A machine-learned model estimated all of the following values to approximate the stated functional; they are not calculations or measurements. Some random noise has been added.

According to estimated HSE06, the association energy (energy released on pairing, with all species neutral) for the Ta-on-W substitution with B on the W sublattice as its nearest neighbour in monolayer WSe2 equals 0.4 eV.
Estimated neutral-pair binding energy (positive when the pair is more stable than its separate neutral parts) for an extra Ti atom between lattice sites and Co on the Al sublattice side by side in α-Al2O3 (estimated HSE06): about 3.72 eV.
Density functional theory with estimated HSE06 puts the complex binding energy (sum of the two neutral formation energies minus that of the neutral pair) for monoclinic ZrO2 with interstitial Hf sitting right next to Si occupying one Zr site at 3.3 eV.
Next is P at a site normally held by Mo with an adsorbed B atom as its nearest neighbour in monolayer MoS2 (remark: all defects neutral), where estimated HSE06 puts the pairwise binding energy at 4.9 eV.
The estimated HSE06 number for the complex binding energy (sum of the two neutral formation energies minus that of the neutral pair) of a single As atom replacing N and one Cr atom in an interstitial position on neighbouring sites in wurtzite GaN is 0.97 eV.
Density functional theory with estimated HSE06 puts the association energy (energy released on pairing, with all species neutral) for the first-neighbour pair formed by Mo substituting for B and Cu on the B sublattice in bulk hexagonal BN at 2.17 eV.
The predicted pair stabilization energy (energy saved by combining two neutral defects into a neutral complex) for one P atom in place of a host F atom next to O at an interstitial site in CaF2, using estimated HSE06, is about 5.67 eV.
